These calculated values have been blurred a little, so none is exact

We ran approximate HSE06 on the nearest-neighbour configuration of a single C vacancy and a single P atom replacing Si in 4H-SiC and found that its binding energy evaluated at the valence band's top is -1.2 eV.
We ran approximate HSE06 on Be on B's site next to C on B's site in h-BN [P63/mmc] and found that its binding energy in the neutral charge state is 4.46 eV.
We ran approximate HSE06 on the B_Ga substitutional defect in the first coordination shell of a single Mn atom replacing Ga in wurtzite GaN and found that its pair binding energy for a Fermi level at the conduction band's bottom is 0.06 eV.
When a complex of gallium replacing a hafnium atom and tantalum at a hafnium site in HfZrO4 [Pc] (an ordered alloy) is calculated with approximate HSE06, the E_B (neutral) is 3.75 eV.
We ran approximate HSE06 on a nearest-neighbor pair of substitutional nitrogen on the oxygen sublattice and a N_O substitution in zircon-type ZrSiO4 and found that its pair binding energy at total charge 0 is 1.46 eV.
We ran approximate HSE06 on B on Si's site next to Sn on Si's site in diamond cubic Si [Fd-3m] and found that its fixed-charge binding energy for B_Si(-1) + Sn_Si(0) → B_Si–Sn_Si(-1) is 0.44 eV.
We ran approximate HSE06 on Mg substituting for Cu in the first coordination shell of the Mg_Cu substitutional defect in Cu2O [Pn-3m] (remark: the host may rearrange around Mg_Cu–Mg_Cu(0)) and found that its binding energy (positive if they attract) (Mg_Cu(0) + Mg_Cu(0) → Mg_Cu–Mg_Cu(0)) is 2.18 eV.
When the O monovacancy directly beside the O monovacancy in InGaZnO4 [P2/m] (an ordered alloy) is calculated with approximate HSE06, the complex binding energy for total charge 0 is 0.49 eV.